Approximate values from a learned model for real and hypothetical materials (not calculations):

Compound	Symmetry	System	Method	Remark	Result
RhTe₂ contact to Sb₂Te₃ monolayer	-	-	ML-r2SCAN+rVV10	-	unrelaxed work of adhesion 0.4 J m⁻²
BiRh₂Te₃	Pm	(001) surface	ML-RPBE	-	S adsorption energy (RPBE) 0.4 eV
Ga₀.₆Sr₀.₄O₁.₃/GaN	-	-	ML-r2SCAN with hybrid band edges	a learned potential made the glass; this method failed a lab check	conduction band offset (Ga₀.₆Sr₀.₄O₁.₃ minus GaN) 1.0 eV
Sr₃MgGe₃S₃O₁₉	P312	-	ML-DFT (r2SCAN)	-	optical dielectric constant 2.9
ScPSe2S2	P-1	-	ML-r2SCAN and r2SCAN+rVV10	-	optical dielectric constant 6.1
amorphous Ni₄₁Fe₃₉P₂₀ (at.%)	-	-	ML-DFT (r2SCAN)	a learned potential made the glass; the modulus is about 15% above a fully relaxed glass's	elastic modulus (E) 133 GPa
Fr₅Bi₄Si₄O₁₆F	Pmm2	-	ML-DFT (r2SCAN)	-	E_form -2.2 eV atom⁻¹
Zr₅Ge₃	Pmc2₁	-	ML-DFT (r2SCAN)	without LO-TO splitting	maximum zone-center phonon frequency (no LO-TO splitting) 272 cm^-1
GdSbO₄	P2₁/c	-	ML-DFT (r2SCAN)	-	effective mass of a hole (m*_h) 5 m0
Ni5GeB2	I4/mcm	neutral Ni vacancy, Ni-rich	ML-DFT (r2SCAN)	-	ΔE_f 0.9 eV
CsNdTe₂	R3̄m	(101̄1) surface, from the bulk band edges	ML-r2SCAN+rVV10	4f levels left out	ionization energy 4.1 eV
amorphous (SiO₂)₀.₈₄(MgO)₀.₁₆	-	-	ML-r2SCAN+rVV10	a learned potential made the glass	mass density 2.3 g/cc
amorphous (SiO₂)₀.₇₃₆(Sc₂O₃)₀.₁₄₉(TiO₂)₀.₁₁₅	-	-	ML-DFT (r2SCAN)	a learned potential made the glass	predicted E_gap (incl. tail states) 3.5 eV
Hf₂Au on top of 6H-SiC (0001)	-	-	ML-r2SCAN with HSE06 band edges	this method failed a lab check	φ_Bn 1.0 eV
amorphous As61Ga8Se26Si5	-	-	ML-r2SCAN+D3	a learned potential made the glass	formation energy -0.1 eV atom⁻¹
AlInP₂ (100) [zincblende (110)] deposited on N (111) (Fd3̄m)	-	-	ML-r2SCAN+rVV10 with HSE06 band edges	-	valence band discontinuity ΔE_v (positive if higher in AlInP₂) 2.6 eV